compound, symmetry, case, theory, remark, result
monolayer WSi2N4 on TiC(100), -, -, ML-r²SCAN+rVV10 with HSE06 band edges, this method failed a lab check, n-SBH 1.39 eV
"amorphous GeAlBON (25.3 at.% Ge, 7.8 at.% Al, 5.8 at.% B, 40.9 at.% O and 20.1 at.% N)", -, -, ML-r²SCAN with HSE06's shift, a learned potential made the glass; this method failed a lab check, estimated band gap energy by the Tauc method 3.89 eV
Zr9Sc9Fe2Co2P8, P1, -, ML-DFT-r2SCAN, -, estimated VBM–CBM gap 0.00 eV
Tc6FeTa7, R-3, (3-2-12) surface, ML-DFT-r2SCAN, -, surface energy γ 3.15 J m-2
Ni2PtZn4(01-18) slab, "R-3m, No. 166", -, "ML-BEEF-vdW, on RPBE's structures", -, "ΔE_ads of H* (DFT, BEEF-vdW) -0.36 eV"
YScHfV6(10-12) slab, "P6mm, No. 183", -, ML-DFT-r2SCAN, -, surface energy γ 1.75 J m-2
stack with a mixed oxide of cerium (50%) and gallium (50%) between amorphous SiO2 and amorphous HfO2, -, -, ML-DFT-r2SCAN, a learned potential made the glass; this method failed a lab check; the HfO2 is largely crystalline, threshold voltage shift ΔV_th -0.279 V
Li5MgZnAs3, "P3m1, No. 156", "Mg interstitial, Δμ at the growth limit of lowest defect ΔH_f", ML-r²SCAN with HSE06 band edges, further charges may be stable, formation energy (E_F = E_g/2) 2.13 eV